- trigonal InRu₃V₂(112̄0) (space group P3̄m1, no. 164): ML-r2SCAN vacuum work function 4.6 eV
- tetragonal Ca₂GeN₄Si (space group I4̄, no. 82), C_N: ML-HSE06 (remark: further charges may be stable) ε(-1/0) − E_v 1.8 eV
- Cu2AlSi2 (space group P-3m1), (0001) surface: an ML model of the study of adsorption in HSE06+D4 (starting from r2SCAN's structures) HSE06-D4 adsorption energy of CO -0.4 eV
- trigonal O₆SnTeZn (space group P3̄1c, no. 163): ML-r2SCAN ε_s 13